{"formula": "Zn₂Na₂Se₃", "sg": "C2/m, no. 12", "xc": "ML-HSE06", "predicted band-gap energy [eV]": 2.25}
{"formula": "PdS₂ monolayer supported on Cu(111)", "xc": "ML-r2SCAN+rVV10 with HSE06 band edges", "remark": "this method failed a lab check", "Schottky barrier height for electrons [eV]": 0.58}
{"formula": "TiMoP2", "sg": "Imm2", "xc": "ML-rev-vdW-DF2", "predicted band-gap energy [eV]": 0.00}
{"formula": "amorphous Ta68Mg22Al10 oxide", "xc": "ML-r²SCAN", "remark": "a learned potential made the glass", "static dielectric constant ε_0": 15.9}
{"formula": "CaTaTe3", "sg": "Pnma", "case": "(021) surface", "xc": "ML-r²SCAN", "surface energy [J/m²]": 0.26}
{"formula": "Pt₂PdGaZn₆", "sg": "R-3m, no. 166", "xc": "ML-r²SCAN", "formation energy per atom [eV per atom]": -0.39}
{"formula": "AsRhGe₂Si", "sg": "I4mm, no. 107", "xc": "ML-r²SCAN", "predicted band-gap energy [eV]": 0.00}
{"formula": "Rh(111) on NaCl(110) (rock salt structure)", "xc": "ML-r2SCAN+rVV10 with HSE06 band edges", "Schottky barrier height for electrons [eV]": 2.81}